{"compound": "monoclinic RbCsOHCl", "space_group": "No. 11", "method": "ML-r²SCAN shifted to the HSE06 gap", "long-wavelength birefringence": 0.0086}
{"compound": "Ca3CdCl8", "space_group": "R-3m", "method": "ML-r²SCAN shifted to the HSE06 gap + spin-orbit coupling", "long-wavelength birefringence": 0.042}
{"compound": "SrSi(AsO4)2", "space_group": "C2/m", "method": "ML-r²SCAN shifted to the HSE06 gap", "long-wavelength birefringence": 0.040}
{"compound": "NbP2O6", "space_group": "P-1", "method": "ML-r²SCAN shifted to the HSE06 gap", "long-wavelength birefringence": 0.137}
{"compound": "triclinic Ge9H9Br3Cl2O3", "space_group": "No. 2", "method": "ML-r²SCAN+rVV10 shifted to the HSE06 gap", "long-wavelength birefringence": 0.138}
{"compound": "NaGd(CO3)2", "space_group": "C2/c", "method": "ML-r²SCAN shifted to the HSE06 gap", "long-wavelength birefringence": 0.129}
{"compound": "Bi(SO4)F", "space_group": "C2/m", "method": "ML-r²SCAN shifted to the HSE06 gap", "long-wavelength birefringence": 0.030}
{"compound": "rhombohedral ScZn2LiS4", "space_group": "No. 160", "method": "ML-r²SCAN shifted to the HSE06 gap", "long-wavelength birefringence": 0.071}
{"compound": "CdCO2", "space_group": "R-3m", "method": "ML-r²SCAN shifted to the HSE06 gap", "long-wavelength birefringence": 0.33}
{"compound": "CuV3(PO4)4", "space_group": "Pm", "method": "ML-r²SCAN+U shifted to the HSE06 gap", "long-wavelength birefringence": 0.258}
{"compound": "monoclinic PaBi2Rb2Te6", "space_group": "No. 12", "method": "ML-r²SCAN+rVV10 shifted to the HSE06 gap", "long-wavelength birefringence": 0.27}
{"compound": "CsTbSe2", "space_group": "R-3m", "method": "ML-r²SCAN+rVV10 shifted to the HSE06 gap", "long-wavelength birefringence": 0.082}